Rough figures, taken from calculations and perturbed at random

Within approximate HSE06, a nearest-neighbor pair of a silicon atom occupying a zirconium site and lanthanum substituting for zirconium in monoclinic ZrO2 (remark: the host may rearrange around La_Zr–Si_Zr(+2); the host may rearrange around La_Zr(+1)) is found to have a defect-pair binding energy for La_Zr(+1) + Si_Zr(+1) → La_Zr–Si_Zr(+2) of 1.01 eV.
Ga on Cd's site next to In on Cd's site in cubic CdTe was studied in approximate HSE06, where its binding energy, neutral complex from neutral partners equals -0.22 eV.
A C_O substitution paired with strontium on the hafnium site in polar orthorhombic HfO2 was studied in approximate HSE06, where its binding energy (positive if they attract) (C_O(0) + Sr_Hf(-2) → C_O–Sr_Hf(-2)) equals 0.52 eV.
Within approximate r2SCAN, Cl_int carrying total charge +1 in germanium is found to have a migration barrier (in all three dimensions) of 1.78 eV.
Within approximate HSE06, a complex of the Al-on-B substitution and Mg on the B sublattice at nearest-neighbour separation in bulk hexagonal BN (remark: Al_B–Mg_B(-1) is lower with its parts further apart) is found to have a binding energy of the pair in charge state -1 of 1.12 eV.
Within approximate HSE06, Be in place of one Si atom next to P replacing a Si atom in 4H-SiC is found to have a location of ε(0/-1) above the valence band edge of 0.5 eV.
Vacancy-assisted Ag on Rh sites (with V_Rh) in Rh (fcc) was studied in approximate r2SCAN, where its migration barrier (in all three dimensions) equals 2.21 eV.
Within approximate HSE06, substitutional Be on the C site adjacent to the Ge-on-C substitution in cubic diamond (C) is found to have a complex binding energy for total charge -2 of -1.39 eV.
Within approximate HSE06, calcium substituting for aluminum paired with a N_O substitution in alpha-Al2O3 [R-3c] (remark: Ca_Al–N_O(+4) can rearrange into a lower defect; Ca_Al–N_O(+4) may not be converged; the host may rearrange around Ca_Al–N_O(+4)) is found to have a complex binding energy, Ca_Al(+1) + N_O(+3) → Ca_Al–N_O(+4) of 2.47 eV.
Within approximate HSE06, the nearest-neighbour configuration of Al on the Ga sublattice and a single Mg atom replacing Ga in wurtzite GaN [P63mc] is found to have a binding energy (positive if they attract) (Al_Ga(0) + Mg_Ga(0) → Al_Ga–Mg_Ga(0)) of 0.39 eV.
Interstitial palladium diffusion in Si [Fd-3m] (diamond-cubic, charge 0) was studied in approximate r2SCAN, where its migration enthalpy (in all three dimensions) equals 0.19 eV.
The C_O-Fe_Ga pair in β-Ga2O3 was studied in approximate HSE06, where its pair binding energy (C_O(-1) + Fe_Ga(0) → C_O–Fe_Ga(-1)) equals -0.21 eV.
Within approximate r2SCAN, Ag_W + V_W complex in W [Im-3m] (bcc) is found to have a migration barrier (in all three dimensions) of 1.24 eV.
Interstitial H as a nearest neighbour of Al at a site normally held by Ge in rutile GeO2 was studied in approximate HSE06, where its binding energy evaluated at the valence band's top equals 0.3 eV.
Cd on Ga's site next to S on P's site in zinc-blende GaP was studied in approximate HSE06, where its fixed-charge binding energy (q = 0) equals 0.38 eV.
Within approximate r2SCAN, the interstitial Ti atom carrying total charge +2 in bixbyite Sc2O3 (unpaired electrons: 2) is found to have a long-range migration barrier (in all three dimensions) of 2.58 eV.